crystal	theory	remark	predicted Tauc optical gap [eV]
amorphous Se0.61Ge0.19P0.1In0.1	ML-r2SCAN with HSE06's shift	a learned potential made the glass; this method failed a lab check	1.58